{"formula": "Ir2 Pd1 Sn4 Sr1", "sg": "R-3m", "xc": "ML-r2SCAN meta-GGA", "Debye sound velocity vD [km s⁻¹]": 2.05}
{"formula": "Zr0.85Cu0.05Ta0.04Si0.06 glass", "xc": "ML-r2SCAN meta-GGA", "remark": "a learned potential made the glass", "mean coordination number ⟨r⟩": 12.3}